Within ML-r²SCAN with HSE06 band edges, Fe on Mg's site in MgZnS2 (space group Pmc21) (remark: further charges may be stable) is found to have an acceptor level (0/-) above E_v of 3.61 eV. The Sr vacancy in SrLa2Nb2WO12 (space group C2/c) was studied in ML-r²SCAN with HSE06 band edges (remark: further charges may be stable), where its acceptor level (0/-) above E_v equals 1.27 eV. A Ca-on-N antisite defect in CaGeN2 (space group P2_12_12_1) was studied in ML-DFT-HSE06 (remark: further charges may be stable), where its acceptor level (0/-) above E_v equals 2.77 eV. Within ML-r²SCAN with HSE06 band edges, a Pt-on-Y antisite defect in SrYHPtO4 (space group P4_2/m) (remark: further charges may be stable) is found to have an acceptor level (0/-) above E_v of 1.36 eV.